crystal	space group	method	remark	spin polarization P of the electric current [%]
tetragonal Sr$_4$GaCo	P4/mmm	ML-r2SCAN	-	18
orthorhombic Sc$_3$NiSi$_3$	Imm2	ML-r2SCAN	-	14
hexagonal Ca$_6$Cu$_2$Ga	P$\bar{6}$	ML-r2SCAN	-	-4
monoclinic CrHfTe$_4$	P2/m	ML-r2SCAN+rVV10	-	-1
monoclinic Cs$_6$Mg$_3$V$_{12}$O$_5$F$_{37}$	C2/m	ML-r2SCAN+U	-	100
tetragonal CuAuSb$_2$	P4/mmm	ML-r2SCAN	-	12
cubic ScMn$_7$Fe	P$\bar{4}$3m	ML-r2SCAN	-	11
hexagonal Zn$_2$Co$_2$Te	P6$_3$/mmc	ML-r2SCAN	-	44
orthorhombic CaCo$_2$AsN	Cmcm	ML-r2SCAN	-	22
orthorhombic ThMnB$_4$	Pnma	ML-r2SCAN	-	-3
orthorhombic UAu$_4$Ge$_2$	Cmmm	ML-r2SCAN	-	-16
tetragonal Sc$_2$HfCo$_5$La$_2$	P4/mbm	ML-r2SCAN	-	25
tetragonal Ba$_6$Ti$_2$NbFe$_2$O$_{16}$	P4/mmm	ML-r2SCAN+U	-	99
trigonal Fe$_2$Ca	P$\bar{3}$m1	ML-r2SCAN	-	51
orthorhombic Zr$_6$CuZn$_5$	Immm	ML-r2SCAN	-	-11
tetragonal LaHf$_2$Ni$_9$	P4/mmm	ML-r2SCAN	-	3
tetragonal GaFe$_{11}$CuPd	P4/mmm	ML-r2SCAN	-	73
ErFe2Se4	Fd-3m	ML-r2SCAN+rVV10	4f moments left out	-8
tetragonal Cr$_2$As$_4$P$_2$O$_{19}$	I4/mmm	ML-r2SCAN+U	-	96
tetragonal Zr$_3$Cu$_2$Ru	P4/mmm	ML-r2SCAN	-	-7
Ta5W4Mn	P4/mmm	ML-r2SCAN	-	-5
orthorhombic Ba$_2$MnGaSe$_5$	Cmc2$_1$	ML-r2SCAN+rVV10	-	98
Mn6Zn9Ag10Au15	Immm	ML-r2SCAN	-	31
Mn2PdAl	P4mm	ML-r2SCAN	-	8
orthorhombic V$_2$CoGe$_4$W$_4$	Pmma	ML-r2SCAN	-	-7
tetragonal Ir$_5$Ag	P4/mmm	ML-r2SCAN	-	3
hexagonal NbWIr$_6$	P$\bar{6}$m2	ML-r2SCAN	-	5
trigonal V$_3$Se$_4$S$_2$	P3m1	ML-r2SCAN+rVV10	-	16
triclinic CrNi$_3$Pd	P$\bar{1}$	ML-r2SCAN	-	23
orthorhombic Mg$_2$Ni	Immm	ML-r2SCAN	-	30
hexagonal Tm$_{10}$Mn$_3$Se$_6$S$_{14}$	P6$_3$mc	ML-r2SCAN+rVV10	4f moments left out	97
Ca3Gd5MgSn	I-4m2	ML-r2SCAN	-	-1